Estimated by a model fitted to DFT

## rutile SnO2, Lu atom occupying a Sn site next to Si at a Sn site
estimated HSE06 results
energy released by the reaction Lu_Sn(-1) + Si_Sn(0) → Lu_Sn–Si_Sn(-1): 0.31 eV